# Properties predicted by machine learning for known or invented materials (not calculations)

With ML-r2SCAN+rVV10, we obtain for Ag2Cl6NaY (space group #146) a hole mass of 3.3 m_e.
Calculations on AgO2Sb (space group #11) with ML-r2SCAN+rVV10 yield a hole mass of 1.30 m_e.
Calculations on LiMg8Mn2O15ScV3 (space group #8) with ML-r2SCAN+U+rVV10 yield a hole mass of 11.2 m_e.
With ML-DFT (r2SCAN), we obtain for Hf3Pd4Bi4 (space group I-42m) a hole mass of 0.47 m_e.